Surrogate-model predictions

ML-r²SCAN+rVV10 predicts that the Sr4As2O(001) (I4/mmm)/BaO(100) (Fm-3m) interface has a work of separation of 0.67 J/m².

ML-r²SCAN+rVV10 gives the NiB(010) (Cmcm)/BaZnO2(01-12) (P3121) interface (remark: this method failed a lab check: work of separation) a work of separation of 1.18 J/m².

ML-r²SCAN+rVV10 predicts that the Ni3Sn4(100) (C2/m)/NiCl2(0001) (R-3m) interface (remark: this method failed a lab check: work of separation) has a work of separation of 0.53 J/m².

ML-r²SCAN+rVV10 predicts that the K2UO4(001) (I4/mmm)/BaO2(110) (I4/mmm) interface has a work of separation of 0.6 J/m².

ML-r²SCAN+rVV10 gives C2/m TaSb2(10-1) on R-3c Fe2O3(01-12) (remark: this method failed a lab check: work of separation) a work of separation of 0.68 J/m².

ML-r²SCAN+rVV10 predicts that Pnma Cr3C2(100) on P-4m2 AlInAs2(100) [zincblende (110)] (remark: this method failed a lab check: work of separation) has a work of separation of 2.43 J/m².

ML-r²SCAN+rVV10 gives the Co(10-10) (P63/mmc)/V6Si5(010) (Ibam) interface a work of separation of 4.45 J/m².

ML-r²SCAN+rVV10 gives Pm-3m LuPd(100) on I41md NbAs(103) a work of separation of 3.13 J/m².

ML-r²SCAN+rVV10 predicts that the V(110) (Im-3m)/MgO(100) (Fm-3m) interface (remark: this method failed a lab check: work of separation) has a work of separation of 1.24 J/m².

ML-r²SCAN+rVV10 gives a TiN(001)/V-ended V3Si(001) (A15 structure) stack (remark: this method has passed no lab check, and failed one on pairs that react) a work of separation of 2.79 J/m².

ML-r²SCAN+rVV10 gives the CoSi(111) (P213)/W(111) (Pm-3n) interface a work of separation of 5.44 J/m².

ML-r²SCAN+rVV10 gives the Nb5Ge3(110) (I4/mcm)/C(110) (Fd-3m) interface (remark: this method failed a lab check: work of separation) a work of separation of 5.23 J/m².

ML-r²SCAN+rVV10 predicts that the MoSe2(0001) (P63/mmc)/KI(100) (Fm-3m) interface has a work of separation of 0.24 J/m².

ML-r²SCAN+rVV10 gives the MnPt(001) (P4/mmm)/SrSe(100) (Fm-3m) interface (remark: this method failed a lab check: work of separation) a work of separation of 1.12 J/m².

ML-r²SCAN+rVV10 predicts that the LaPd3(111) (Pm-3m)/NbN(10-12) (P-6m2) interface has a work of separation of 3.06 J/m².

ML-r²SCAN+rVV10 gives the TiSe(10-10) (P63/mmc)/Ti(0001) (P63/mmc) interface a work of separation of 2.71 J/m².

ML-r²SCAN+rVV10 predicts that the NiSb2(010) (Pnnm)/Ru5Si3(010) (Pbam) interface has a work of separation of 3.04 J/m².

ML-r²SCAN+rVV10 gives Pnma TiB(001) on Pnma BaCeO3(001) (remark: this method failed a lab check: work of separation) a work of separation of 2.79 J/m².

ML-r²SCAN+rVV10 gives the TaNi3(001) (Pmmn)/SrPd2(111) (Fd-3m) interface a work of separation of 2.47 J/m².

ML-r²SCAN+rVV10 gives the PrHg(110) (Pm-3m)/MgO(100) (Fm-3m) interface (remark: this method failed a lab check: work of separation) a work of separation of 0.61 J/m².

ML-r²SCAN+rVV10 gives the Cu3TaS4(110) (P-43m)/GaN(110) (F-43m) interface a work of separation of 1.06 J/m².

ML-r²SCAN+rVV10 gives the HfO2(10-1) (P21/c)/BaTiO3(100) (P4mm) interface a work of separation of 1.59 J/m².

ML-r²SCAN+rVV10 gives the Pt2Si3(10-10) (P63/mmc)/YSi2(10-10) (P6/mmm) interface a work of separation of 1.92 J/m².

ML-r²SCAN+rVV10 predicts that a RuAl(110)/N-ended Ta2N(0001) (ε-Fe2N structure) stack (remark: this method has passed no lab check, and failed one on pairs that react) has a work of separation of 2.86 J/m².

ML-r²SCAN+rVV10 predicts that Pm-3m LaZn(110) on I4/mmm Y2BiO2(101) has a work of separation of 1.79 J/m².

ML-r²SCAN+rVV10 predicts that a K(110)/W-ended WC(0001) (tungsten carbide structure) stack (remark: this method has passed no lab check, and failed one on pairs that react) has a work of separation of 1.04 J/m².

ML-r²SCAN+rVV10 gives the YZn(100) (Pm-3m)/Hf3Te2(001) (I4/mmm) interface a work of separation of 1.61 J/m².

ML-r²SCAN+rVV10 gives the Co2MnSi(110) (Fm-3m)/CuInS2(110) (I-42d) interface (remark: this method failed a lab check: work of separation) a work of separation of 1.78 J/m².

ML-r²SCAN+rVV10 gives the PdTe(10-10) (P63/mmc)/BiOBr(001) (P4/nmm) interface (remark: this method failed a lab check: work of separation) a work of separation of 0.18 J/m².

ML-r²SCAN+rVV10 gives Pm-3m ZrRu(110) on Pnma TiB(210) a work of separation of 3.91 J/m².

ML-r²SCAN+rVV10 predicts that the NdCd(110) (Pm-3m)/Ti3AlC2(0001) (P63/mmc) interface has a work of separation of 2.89 J/m².

ML-r²SCAN+rVV10 gives the NbB2(11-20) (P6/mmm)/Ga2O3(100) (C2/m) interface (remark: this method failed a lab check: work of separation) a work of separation of 0.98 J/m².